# Properties predicted by machine learning for real and hypothetical materials

Crystal, Symmetry, Method, Effective mass of a hole (m*h) [m_0]
Sr₆AsP₂Br₃, "C2/m, #12", ML-r²SCAN+rVV10, 3.6
Na₃LaSc₂S₆, "C2/m, #12", ML-r2SCAN meta-GGA, 1.03
CaAgN, P63/mmc, ML-r²SCAN+rVV10, 0.51
Cs₂BiPaO₆, "Fm-3m, #225", ML-r2SCAN meta-GGA, 2.06
CdS2, Pa-3, ML-r2SCAN meta-GGA, 0.53
CaSiN₂, "I-42d, #122", ML-r2SCAN meta-GGA, 1.26
Rb₂Mn₃O₄, "Ibam, #72", ML-r2SCAN meta-GGA, 6.7
PbGa₂O₅, "Cmcm, #63", ML-r2SCAN meta-GGA, 1.72
RbLiPO₃F·H₂O, "P2₁/c, #14", ML-r2SCAN meta-GGA, 24.0
NiSb₂O₄, "P2₁/c, #14", ML-r²SCAN+U, 2.73
B₁₃H₉AuCl₃Sb, "P-1, #2", ML-r²SCAN+rVV10, 4.2
Ti₈TaV₁₅O₅₆, "R3, #146", ML-r2SCAN meta-GGA, 8.6
Li₂Ga₂TiGeO₈, "R3, #146", ML-r2SCAN meta-GGA, 7.1
LiAl₂SbO₆, "R3, #146", ML-r2SCAN meta-GGA, 4.3
Sr₂Cd(PO₄)₂, "R-3m, #166", ML-r²SCAN+rVV10, 2.67
KNa₂AsS₄, "I-42m, #121", ML-r²SCAN+rVV10, 2.01
Th8SbAs3O4N4, P3m1, ML-r²SCAN+rVV10, 0.74
NaRbBe₂F₆, "C2/c, #15", ML-r2SCAN meta-GGA, 17.2
HgInAlSe₄, "I-4, #82", ML-r²SCAN+rVV10, 0.92
BaPtF6, R-3, ML-r2SCAN meta-GGA, 8.0
Rb₂MoS₄, "C2/m, #12", ML-r²SCAN+rVV10, 1.52
NbAlGa₄PbO₁₁, "C2/c, #15", ML-r2SCAN meta-GGA, 3.8
LuGaSeICl₂, "P2, #3", ML-r²SCAN+rVV10, 2.40
PdVF₆, "I4/mmm, #139", ML-r2SCAN meta-GGA, 2.67